| compound | symmetry | system | functional | remark | result |
|---|---|---|---|---|---|
| (110)-oriented tetragonal W-Mo-Tc-Al compound WMo2Tc3Al surface | P4/mmm | - | ML-GGA-PBEsol | - | surface formation energy 2.92 J/m² |
| a-AlMgBOxNy (Al:Mg:B = 62:33:5, O:N = 78:22) | - | - | ML-r²SCAN | a learned potential made the glass | zero-frequency dielectric constant 9.0 |
| fcc Co | - | dilute Tc impurity | ML-r²SCAN | - | enthalpy of solution from the pure element 0.76 eV |
| InxGa1−xSb (x = 0.125)/ZnS interface, coherently strained to (001)-oriented GaAs | - | - | ML-HSE06+SOC | this method failed a lab check | CBM of ZnS relative to In0.125Ga0.875Sb 0.16 eV |